Surrogate-model predictions

With estimated DFT-HSE06, we obtain for Ca on Sn's site next to interstitial Na in rutile SnO2 in P42/mnm (remark: shallow levels aren't counted) an acceptor ionization energy (0/1-) of 0.8 eV.

With estimated DFT-HSE06, we obtain for a Li–As defect pair (Li(i)–As(Al)) in θ-aluminum oxide in C2/m, #12 (remark: shallow levels aren't counted) a triple donor level (3+/2+) above Ev of 2.55 eV.

Calculations on a Zn–Be defect pair (Zn(Si)–Be(Si)) in β-silicon nitride with ML-estimated DFT-HSE06 (remark: shallow levels aren't counted) yield a transition level (3-/4-) above Ev of 2.95 eV.

Calculations on a K–vacancy defect pair (K(i)–V(P)) in 3C-gallium(III) phosphide with estimated DFT-HSE06 yield an association energy (positive means attraction) for neutral pair from neutral constituents of 2.25 eV.

Calculations on F migration by the vacancy mechanism in TiO2 in P42/mnm (rutile, on O's site, paired with a vacancy of O, charge +3) with ML-DFT-HSE06 yield a migration barrier of 1.07 eV.

With ML-DFT-HSE06, we obtain for a Ni–Lu defect pair (Ni(i)–Lu(Hf)) in polar orthorhombic hafnia in Pca2_1, #29 (remark: shallow levels aren't counted) a triple donor level (3+/2+) above Ev of 1.06 eV.

With surrogate DFT-HSE06, we obtain for a Mn–S defect pair (Mn(i)–S(C)) in 4H-silicon carbide in P6_3mc, #186 (remark: shallow levels aren't counted) a double donor level (2+/1+) above Ev of 1.6 eV.

With ML-DFT-HSE06, we obtain for a H–Te defect pair (H(i)–Te(C)) in C (carbon) in Fd-3m, #227 an association energy (positive means attraction) for Fermi level at the conduction band minimum of 0.83 eV.

Calculations on migration of the Cu(N)–V(N) pair in TaN (tantalum mononitride) in P-6m2, #187 (WC-type) with ML-DFT-r2SCAN yield a migration barrier of 4.63 eV.

Calculations on a Fe–Al defect pair (Fe(Ga)–Al(Ga)) in β-gallium(III) oxide with ML-DFT-HSE06 yield an association energy (positive means attraction) for Fermi level at the host's own trapped hole's level of 0.03 eV.

Calculations on a vanadium interstitial defect next to Al incorporated on the Mg sublattice in MgO (magnesia) in Fm-3m, #225 with ML-predicted DFT-HSE06 (remark: shallow levels aren't counted) yield a donor level (1+/0) above Ev of 6.17 eV.

Calculations on a Cu–Te defect pair (Cu(i)–Te(O)) in A-lanthana with ML-DFT-HSE06 yield an association energy (positive means attraction) for (Te(O)-Cu(i))^{1+} from Te(O)^{0} + Cu(i)^{1+} of 0.6 eV.

Calculations on a Ge–Cu defect pair (Ge(Be)–Cu(Be)) in bromellite (beryllia) with ML-DFT-HSE06 yield an association energy (positive means attraction) for (Cu(Be)-Ge(Be))^{1+} from Cu(Be)^{1-} + Ge(Be)^{2+} of 1.57 eV.

Calculations on a K–F defect pair (K(i)–F(i)) in low quartz (silicon dioxide) with ML-predicted DFT-HSE06 yield an association energy (positive means attraction) for (F(i)-K(i))^{1+} from F(i)^{0} + K(i)^{1+} of 0.4 eV.

Calculations on Cd on In's site next to interstitial O in zinc-blende InP in F-43m with ML-estimated DFT-HSE06 yield an association energy (positive means attraction) for (Cd(In)-O(i))^{1-} from Cd(In)^{1-} + O(i)^{0} of 0.01 eV.

With surrogate DFT-HSE06, we obtain for a Co–Ga defect pair (Co(i)–Ga(In)) in bixbyite indium(III) oxide (remark: shallow levels aren't counted) a double donor level (2+/1+) below Ec of 0.57 eV.

With surrogate DFT-HSE06, we obtain for a K–In defect pair (K(Si)–In(Si)) in sinoite (disilicon dinitride oxide) (remark: shallow levels aren't counted) a double donor level (2+/1+) above Ev of 0.06 eV.

With ML-estimated DFT-HSE06, we obtain for Cl on As's site next to Mg on Al's site in zinc-blende AlAs in F-43m an association energy (positive means attraction) for (Cl(As)-Mg(Al))^{1-} from Cl(As)^{0} + Mg(Al)^{1-} of 0.72 eV.

With ML-estimated DFT-HSE06, we obtain for Sr on Ga's site next to interstitial F in wurtzite GaN in P63mc (remark: shallow levels aren't counted) an acceptor ionization energy (0/1-) of 1.05 eV.

With ML-predicted DFT-HSE06, we obtain for Ar(i) diffusion in HfZrO4 (HZO) in Pc, #7 (ordered ferroelectric, q=0) a migration barrier of 1.53 eV.

With ML-predicted DFT-HSE06, we obtain for a Li–vacancy defect pair (Li(i)–V(N)) in 2H-aluminum nitride (remark: shallow levels aren't counted) a double donor level (2+/1+) below Ec of 2.42 eV.

Calculations on a Li–Se defect pair (Li(i)–Se(O)) in α-quartz germania in P3_121, #152 with ML-estimated DFT-HSE06 yield an association energy (positive means attraction) for (Se(O)-Li(i))^{3+} from Se(O)^{2+} + Li(i)^{1+} of -0.98 eV.

With ML-predicted DFT-HSE06, we obtain for a Sr–Re defect pair (Sr(Si)–Re(Si)) in zircon-type ZrSiO4 an association energy (positive means attraction) for (Re(Si)-Sr(Si))^{3-} from Re(Si)^{1-} + Sr(Si)^{2-} of -0.29 eV.

With ML-predicted DFT-HSE06, we obtain for a vacancy–Zn defect pair (V(Ca)–Zn(Ca)) in fluorite calcium fluoride an association energy (positive means attraction) for (Zn(Ca)-V(Ca))^{1-} from Zn(Ca)^{0} + V(Ca)^{1-} of 0.63 eV.